ML estimates for known or invented materials (not calculations)

P-3m1 SrMg2Sb2(10-11) on R-3m TlErS2(0001) by ML-r2SCAN+rVV10 (remark: this method failed a lab check) => work of separation 0.4 J/m²
K7PtO6 (#146) by ML-HSE06 => estimated electronic band gap 1.5 eV
amorphous SiO2/HfO2 with a mixed-oxide dipole layer (75% W, 25% B) by ML-r2SCAN (remark: a learned potential made the glass; this method failed a lab check; the HfO2 is largely crystalline) => ΔV_th -0.21 V
a-As-Ge-Se (26 at.% Ge and 24 at.% Se, balance As) by ML-r2SCAN+rVV10 (remark: a learned potential made the glass) => modulus of elasticity 32 GPa
Cu2CdGeTe3Se (#8), interstitial H (H_i) by an ML model of the study of a defect (r2SCAN+rVV10, against HSE06's band edges) (remark: further charges may be stable) => E_form (mid-gap Fermi level, growth conditions favoring the defect) 1.7 eV
RhNbO4 (#109) by ML-HSE06 => ε_inf 6.8
RhO2/CdZnTe2(001) by ML-r2SCAN => interface energy per unit area -0.8 J/m²
Sr7Ca3Cu2Pd2O16 (P-1), Sr and Pd on each other's sites, charge: 0 by ML-r2SCAN => formation energy of a close antisite pair 3.3 eV